Surrogate-model predictions for known or invented materials:

ML-HSE06 hybrid DFT run on strontium magnesium tungstate (Sr2MgWO6) (C2/m) finished: estimated least direct gap with spin-orbit coupling = 4.47 eV
ML-r2SCAN meta-GGA run on NaNiLaF6 (sodium nickel lanthanum fluoride) (P42nm) finished: estimated least direct gap with spin-orbit coupling = 4.35 eV
ML-HSE06 hybrid DFT run on CsAlAs8 (cesium aluminum arsenide) (Cm) finished: estimated least direct gap with spin-orbit coupling = 1.29 eV
ML-HSE06 hybrid DFT run on Sr3ZnSi2 (strontium zinc silicide) (Ibam) finished: estimated least direct gap with spin-orbit coupling = 0.56 eV